Compound & Symmetry & System & Method & Result \\
\hline
C6H17Cl3GeO2V2 & P-1 & - & ML-r2SCAN+rVV10 & hole mass 22.2 m_e \\
Ca-Y-Au-Zn compound CaYAuZn & P4mm & - & ML-DFT-r2SCAN & plasma frequency 4.50 eV \\
copper manganese nitride Cu2MnN2 & R-3m & (0001)-oriented surface & an ML model of the study of adsorption in HSE06 (starting from r2SCAN's structures) & adsorption energy of H by HSE06 -0.47 eV \\
YAgF4 & Pnma & (210) surface & ML-DFT-r2SCAN & surface energy 0.59 J/m² \\